Note: every value here is a machine-learned estimate of the named method's result; none was calculated or measured. Some random noise has been added.

The short answer is that the ML-r2SCAN relaxed separation work (lower of the values for leaving the impurity on the film or on the substrate) for an interface holding an amount of S equivalent to 1.57 ML between Ca(111) and Ti-ended Ti2AlC(0001) (211 MAX structure) (remark: not checked against measurements) is 1.74 J/m².
The ML-HSE06 number for the defect-pair binding energy of the 1NN complex of the Cu-on-Si substitution with the Zr-on-Si substitution in SiGe, ordered as zinc blende (the real alloy is random) (remark: all defects neutral) is 0.9 eV.
Density functional theory with ML-HSE06 puts the association energy (energy released on pairing, with all species neutral) for the nearest-neighbour pair of substitutional Mo on the Ge site and Bi on a host lattice site in Ge at about 1.0 eV.
Using ML-HSE06, we find that the pair dissociation energy (energy needed to split the neutral pair into isolated neutral defects) for the Mn_La substitutional defect paired with an extra Ta atom between lattice sites at nearest-neighbour distance in rhombohedral LaAlO3 is 7.9 eV.
Density functional theory with ML-r2SCAN puts the segregation energy (best interface site versus semiconductor bulk, negative values favour pile-up) for Be at a site normally held by Si at the interface between IrSi (MnP type) and SiGe(001) (remark: an idealized interface) at about -1.32 eV.
ML-HSE06 puts the neutral complex binding energy for the nearest-neighbour configuration of interstitial Fe and a single F atom replacing Si in Si (Fd-3m) at 2.6 eV.
In this work, the pairing energy (isolated neutral defects minus neutral pair, positive if bound) for a complex of an interstitial Al atom and one Fe atom in an interstitial position at nearest-neighbour separation in zinc-blende BAs at the ML-HSE06 level is 1.02 eV.
For a system consisting of zinc-blende ZnTe with Y on the Zn sublattice sitting right next to a vacant Te site, the ML-HSE06 pair stabilization energy (energy saved by combining two neutral defects into a neutral complex) is about 1.11 eV.
The ML-r2SCAN+rVV10 prediction for the relaxed work of separation (impurity left on the energetically preferred surface) of the Sn(100)/wurtzite-type ZnO(10-10) junction incorporating a sheet density of 5.1e14 F atoms per cm² (remark: this method failed a lab check: a work of adhesion's change between two substrates) is 1.22 J/m2.
The ML-HSE06 value of the trapping energy (energy released when the neutral cluster binds one more neutral interstitial) for one Ti atom in an interstitial position attached to a cluster of three As substituted next to a vacancy in germanium is 2.7 eV.
Modelling C at a site normally held by Si at the interface between PdCu3 and Si(110) (remark: an idealized interface) with ML-r2SCAN, one finds that the best-site segregation energy (interface minus semiconductor interior) is about -0.3 eV.
For the first-neighbour pair formed by interstitial Ag and a single Zn interstitial in orthorhombic Si2N2O, the binding energy (separated minus paired, all defects neutral) at the ML-HSE06 level of theory is 0.8 eV.
